Surrogate-model predictions for real and hypothetical materials.

When Cs2SbAs2 (Fmmm) is calculated with ML-r²SCAN+rVV10 shifted to the HSE06 gap, the double refraction at long wavelengths is 0.90.
When monoclinic La₂TmC₆ (C2/m, monoclinic) is calculated with ML-r2SCAN, the imaginary part of the dielectric constant due to interband transitions at 1 eV is 2.81.
When Vac_N× in hexagonal Sc₃GeN₂ (P6₃/mmc, hexagonal) is calculated with ML-r2SCAN, the ΔM_tot per vacancy is 0.003 μB.
We ran ML-r²SCAN+rVV10 shifted to the HSE06 gap on Pb5S2I6 (C2/m) and found that its double refraction at long wavelengths is 0.107.
We ran ML-r2SCAN on Ti6Nb15AlRh2 (P3) and found that its average elastic wave velocity vm is 2.72 km s⁻¹.
When tetragonal LaMn₇Ni₁₅Ag₇Pb₃ (I4/mmm, tetragonal) is calculated with ML-r2SCAN, the resistivity scaling figure of merit ρλ for the best axis is 12.5 ×10⁻¹⁶ Ω m².
We ran ML-r²SCAN shifted to the HSE06 gap on tetragonal RhPO₄ (I4₁md, tetragonal) and found that its refractive index n (λ = 589 nm) is 2.36.
We ran ML-r2SCAN on orthorhombic CaAcAsF₂ (Cmcm, orthorhombic) and found that its electron DOS mass mde is 0.70 m_0.
We ran ML-r2SCAN on Pt5GeP (P3m1) and found that its reflectance (λ = 633 nm) is 56.7 %.
When Y3GaO6 (Cmc21) is calculated with ML-r2SCAN, the maximum thin-film energy harvesting figure of merit is 1.42 GPa.
We ran ML-r²SCAN+rVV10 on Ag2SnTe3 (Imm2) and found that its phonon free energy at 600 K is -256 meV atom⁻¹.
When orthorhombic Ni₂PdSbO₈ (Cmm2, orthorhombic) is calculated with ML-r2SCAN, the magnetization M is 0.133 μB/atom.
We ran ML-r²SCAN+rVV10 on trigonal Rb₃K₃Sn₂O₃I₄ (P3̄m1, trigonal) and found that its E(VB) − E(VB−1) is 0.348 eV.
We ran ML-r²SCAN+rVV10 on Ba2SrPt4Sb3 (P-4m2) and found that its ΔEf with SOC is -0.89 eV atom⁻¹.
We ran ML-r²SCAN+rVV10 on LaY3Pt8 (Pm-3m) and found that its phonon free energy at 298 K is -52 meV atom⁻¹.
We ran ML-r2SCAN on the (010) surface of Ga3Nb (Pnma) and found that its half the trace of the surface stress tensor (tensile positive) is 1.77 N/m.